Estimated by a model fitted to DFT

| compound | theory | remark | result |
|---|---|---|---|
| CdZnTe2(001) (P-4m2) [zincblende (100)] grown on BiOCl(001) (P4/nmm) | ML-predicted r²SCAN+rVV10 | - | interface separation energy 0.21 J/m^2 |
| Pb(100) (Fm-3m) grown on TiH2(101) (I4/mmm) | ML-predicted r²SCAN+rVV10 | - | interface separation energy 1 J/m^2 |
| P63/mmc AuSn(10-10) on I4mm Pb2ZrTiO6(110) [perovskite (100)] | ML-predicted r²SCAN+rVV10 | this method failed a lab check: work of separation | interface separation energy 0.69 J/m^2 |
| NbB2(11-20) (P6/mmm) grown on GdScO3(100) (Pnma) | ML-predicted r²SCAN+rVV10 | this method failed a lab check: work of separation | interface separation energy 1.73 J/m^2 |
| Cr3C2(001) (Pnma) grown on Co2Si(100) (Pnma) | ML-predicted r²SCAN+rVV10 | - | interface separation energy 5.07 J/m^2 |
| AcH2(110) (Fm-3m) grown on Ga2O3(0001) (R-3c) | ML-predicted r²SCAN+rVV10 | this method failed a lab check: work of separation | interface separation energy 2.1 J/m^2 |
| RhSi(100) (P213) grown on ScAlN2(010) (Pmc21) [wurtzite (10-10)] | ML-predicted r²SCAN+rVV10 | this method failed a lab check: work of separation | interface separation energy 2.16 J/m^2 |
| Au(100) (Fm-3m) grown on Nb3Al2C(100) (P4132) | ML-predicted r²SCAN+rVV10 | - | interface separation energy 3.35 J/m^2 |
| CoGe2(201) (Cmce) grown on TlCl(100) (Pm-3m) | ML-predicted r²SCAN+rVV10 | this method failed a lab check: work of separation | interface separation energy 0.39 J/m^2 |
| AuSn4(110) (Ccce) grown on Ni3Se2(10-11) (R32) | ML-predicted r²SCAN+rVV10 | - | interface separation energy 0.91 J/m^2 |
| Ba2PbO4(001) (I4/mmm) grown on CdTe(100) (F-43m) | ML-predicted r²SCAN+rVV10 | - | interface separation energy 0.53 J/m^2 |
| TbZn(100) (Pm-3m) grown on TaSi2(0001) (P6422) | ML-predicted r²SCAN+rVV10 | - | interface separation energy 3.45 J/m^2 |
| Ti5Al2C3(0001) (R-3m) grown on HfO2(101) (P42/nmc) | ML-predicted r²SCAN+rVV10 | this method failed a lab check: work of separation | interface separation energy 2.47 J/m^2 |
| AcH2(111) (Fm-3m) grown on PdCoO2(01-12) (R-3m) | ML-predicted r²SCAN+rVV10 | - | interface separation energy 2.54 J/m^2 |
| ZnO2H2(001) (P212121) grown on Cu3NbS4(100) (P-43m) | ML-predicted r²SCAN+rVV10 | - | interface separation energy 0.63 J/m^2 |
| LaS(100) (Fm-3m) grown on NdOCl(001) (P4/nmm) | ML-predicted r²SCAN+rVV10 | this method failed a lab check: work of separation | interface separation energy 0.94 J/m^2 |
| HfRu(111) (Pm-3m) grown on Ti2AlC(0001) (P63/mmc) | ML-predicted r²SCAN+rVV10 | - | interface separation energy 4.62 J/m^2 |
| R-3c Ti2O3(0001) on I-42m Cu2CdGeTe4(110) | ML-predicted r²SCAN+rVV10 | this method failed a lab check: work of separation | interface separation energy 1.23 J/m^2 |
| Pt2Si3(0001) (P63/mmc) grown on CuS2(110) (Pa-3) | ML-predicted r²SCAN+rVV10 | - | interface separation energy 1.39 J/m^2 |
| B13C2(01-12) (R-3m) grown on NbIr3(110) (Pm-3m) | ML-predicted r²SCAN+rVV10 | - | interface separation energy 4.58 J/m^2 |
| TaC(100) (Fm-3m) grown on As2Te3(001) (C2/m) | ML-predicted r²SCAN+rVV10 | this method failed a lab check: work of separation | interface separation energy 0.94 J/m^2 |
| Ta(110)/B-ended ScB2(11−21) | ML-predicted r²SCAN+rVV10 | this method has passed no lab check, and failed one on pairs that react | work of interfacial separation per unit area 5.24 J/m^2 |
| Ca(111)/Mo-ended Mo3Si(001) | ML-predicted r²SCAN+rVV10 | this method has passed no lab check, and failed one on pairs that react | work of interfacial separation per unit area 2.21 J/m^2 |
| Ir2P(110) (Fm-3m) grown on BaNiO3(10-10) (P63/mmc) | ML-predicted r²SCAN+rVV10 | this method failed a lab check: work of separation | interface separation energy 0.6 J/m^2 |
| NbSe3(001) (P21/m) grown on Ba2NF(0001) (R-3m) | ML-predicted r²SCAN+rVV10 | this method failed a lab check: work of separation | interface separation energy 0.62 J/m^2 |
| Cu(111) (Fm-3m) grown on C(110) (Fd-3m) | ML-predicted r²SCAN+rVV10 | this method failed a lab check: work of separation | interface separation energy 3.27 J/m^2 |
| PtIn2(111) (Fm-3m) grown on La2O2S(0001) (P-3m1) | ML-predicted r²SCAN+rVV10 | this method failed a lab check: work of separation | interface separation energy 0.65 J/m^2 |
| Pm-3m Ni3Si(100) on I4/mmm Dy2O2Te(103) | ML-predicted r²SCAN+rVV10 | this method failed a lab check: work of separation | interface separation energy 1.95 J/m^2 |
| YSi2(001) (I41/amd) grown on Rb2Te(110) (Fm-3m) | ML-predicted r²SCAN+rVV10 | this method failed a lab check: work of separation | interface separation energy 0.45 J/m^2 |
| P6/mmm NdGa2(10-12) on P4/nmm NaMgAs(001) | ML-predicted r²SCAN+rVV10 | this method failed a lab check: work of separation | interface separation energy 1.03 J/m^2 |
| MoP(10-11) (P-6m2) grown on RhSi(100) (P213) | ML-predicted r²SCAN+rVV10 | - | interface separation energy 3.05 J/m^2 |
| ZnS(100) (F-43m) grown on CaI2(0001) (P-3m1) | ML-predicted r²SCAN+rVV10 | - | interface separation energy 0.22 J/m^2 |